None of the values below was calculated or measured; each is a machine-learned estimate of what the named method would yield. Some random noise has been added.

ML-predicted HSE06 hybrid DFT | In incorporated on the Ce sublattice paired with Sc incorporated on the Ce sublattice in ceria (CeO₂) (Fm3̄m) | complex binding energy (positive if bound) for neutral pair from neutral constituents | 0.4 eV
If you need the pairing energy (isolated neutral defects minus neutral pair, positive if bound) for zirconium at a site normally held by W and an empty Se lattice site on neighbouring sites in single-layer WSe2, ML-predicted HSE06 hybrid DFT gives 0.7 eV.
Q: What is the ML-predicted HSE06 hybrid DFT complex binding energy (> 0 is attractive) for neutral pair from neutral constituents for a nearest-neighbor F_i–F_As pair in aluminum arsenide (AlAs)? A: 3.7 eV.
What does ML-predicted HSE06 hybrid DFT give for the binding energy (positive if they attract) (between neutral defects) of the Ag_{Zr}-Sc_{i} complex in zircon (ZrSiO4)? 8.41 eV.
The ML-predicted HSE06 hybrid DFT pair binding energy (neutral defects, positive = bound) for an As–Cl defect pair (As_W–Cl_S) in 2H-WS2 is 2.10 eV.
